ML estimates for materials that may not exist:

crystal; symmetry; method; energy of the lowest plasmon mode [eV]
Te7Ti; P21/m; ML-DFT-r2SCAN; 16.3
Ba6Sr2Pd; Fm-3m; ML-DFT-r2SCAN; 4.8
Zr2MoCo; P4/mmm; ML-DFT-r2SCAN; 13.5
Sc2Sb2Fe3; R-3m; ML-DFT-r2SCAN; 16.4
Ca2Ru2Au; Immm; ML-DFT-r2SCAN; 9.8
Sr3Zn4Ge2; C2/m; ML-DFT-r2SCAN; 11.6
TiAl2Ge2; I4/mmm; ML-DFT-r2SCAN; 17.3
Y12Pt5In; Immm; ML-DFT-r2SCAN; 12.4
GaNbNi2; P4/mmm; ML-DFT-r2SCAN; 16.7
Cu4GeB2P; P-6m2; ML-DFT-r2SCAN; 18.4
O4Ca10Ga; I4/m; ML-DFT-r2SCAN; 6.1
Sc3Cu4Sn2Si2; Immm; ML-DFT-r2SCAN; 15.6
SrCu3Rh5; Cmcm; ML-DFT-r2SCAN; 9.3
ZnNbRh2; P4/mmm; ML-DFT-r2SCAN; 12.5
Hf2B; P63/mmc; ML-DFT-r2SCAN; 18.1
SrCuZn11; Imm2; ML-DFT-r2SCAN; 11.8
Ca2Pd4MgGa3; P-4m2; ML-DFT-r2SCAN; 11.6
Zr4SnC2P; P-6m2; ML-DFT-r2SCAN; 18.3
CaMg4Ge2; Ama2; ML-DFT-r2SCAN; 12.8
Mo2Ti2GeZn; P4mm; ML-DFT-r2SCAN; 18.8
Ca11Al6Zn2P6Pt3Rh3; P4mm; ML-DFT-r2SCAN; 14.3
CuZrGaOs; Pmmm; ML-DFT-r2SCAN; 16.9
Ta4AlFe3Cu4C5; P-6m2; ML-DFT-r2SCAN; 19.2
CaPd6Sn; P4/mmm; ML-DFT-r2SCAN; 10.4
AgNi5Te8; F-43m; ML-DFT-r2SCAN; 17.5
Hf8Al12CuNi3; P1; ML-DFT-r2SCAN; 17.0
VGe3; Fm-3m; ML-DFT-r2SCAN; 17.9
CuInPd2; Cmcm; ML-DFT-r2SCAN; 11.3
Y12ScV3Ga8; Ibam; ML-DFT-r2SCAN; 13.6
CeSi2B2C; I4/mmm; ML-DFT-r2SCAN; 17.6
Ca2RuGa3; R-3m; ML-DFT-r2SCAN; 13.7
LaZnAu; P-6m2; ML-DFT-r2SCAN; 11.4